However they are worded, all statements below give machine-learned estimates of the named method's results, not calculations or measurements. Some random noise has been added.

The predicted work of separation for the interface between Ir(111) and rutile-type RuO2(101) containing Al at 2/3 monolayer coverage (remark: this method has passed no lab check, and failed one on pairs that react), using ML-r2SCAN+rVV10, is about 3.9 J/m².
Within ML-HSE06, the binding energy (energy released when two neutral defects form a neutral pair) for a single N interstitial and an interstitial Zr atom in adjacent positions in the BN (P63/mmc) lattice comes to 4.8 eV.
For the interface segregation energy (referenced to the dopant inside the semiconductor, negative if the best interface site attracts it) of a single Zn atom replacing Si sitting between the Fe3Si (D03) film and the Si(111) surface (remark: an idealized interface), ML-r2SCAN yields -1.6 eV.
As for Rh(111) on Hf-ended SrHfO3(101) (orthorhombic perovskite structure) with 9.8 atoms/nm² of S trapped beneath the film (remark: this method failed a lab check: a work of adhesion's change between two substrates), the relaxed separation work with ML-r2SCAN+rVV10 comes out at about 0.6 J/m2.
